Estimated by a model fitted to DFT

* film of orthorhombic ZrPtGe(001) on hexagonal Nb4AlC3(0001): ML-estimated r²SCAN+rVV10 interfacial work of separation 4.1 J m⁻²
* film of cubic HoTl(110) on B2 TbZn(110): ML-estimated r²SCAN+rVV10 interfacial work of separation 2.5 J m⁻²
* film of tetragonal GeO2(110) on cubic TiCoSb(110): ML-estimated r²SCAN+rVV10 interfacial work of separation 1.5 J m⁻²
* film of orthorhombic Ni2Si(001) on orthorhombic Ge2ON2(110): ML-estimated r²SCAN+rVV10 (remark: this method failed a lab check: work of separation) interfacial work of separation 2.6 J m⁻²
* Fm-3m Rh2P(100) on F-43m ScPtSb(100): ML-estimated r²SCAN+rVV10 (remark: this method failed a lab check: work of separation) interfacial work of separation 3.2 J m⁻²
* film of orthorhombic CaSnO3(010) on rhombohedral CuAlO2(01-12): ML-estimated r²SCAN+rVV10 interfacial work of separation 1.7 J m⁻²
* Cu(001) deposited on B-ended MoB2(0001): ML-estimated r²SCAN+rVV10 (remark: this method has passed no lab check, and failed one on pairs that react) interfacial work of separation 3.4 J m⁻²
* film of cubic LuPd(100) on cubic SrTl(100): ML-estimated r²SCAN+rVV10 interfacial work of separation 2.2 J m⁻²